# Estimates from a network trained on simulations for possibly hypothetical materials (not simulated directly)

ML-r2SCAN+rVV10 gives Sr6Ca42Sb3As21P8 (P1) (temperature: 300) a lattice contribution to the thermal conductivity at 300 K (directional average, single isotope per element, r2SCAN + BTE) of 1.29 W/m-K.

ML-DFT-r2SCAN predicts that AgCrHfS4 (Imma, no. 74) (remark: without LO-TO splitting) has an ω_max(Γ) of 377 cm^-1.

ML-DFT-r2SCAN gives Ti9Te2As9Se (P3m1) a bulk modulus of 53 GPa.

ML-DFT-r2SCAN gives the nickel–palladium anti-site defect pair in ErNiPd (P63/mmc, no. 194) (charge: 0) a formation energy of a pair of neighbouring anti-site defects of 0.14 eV.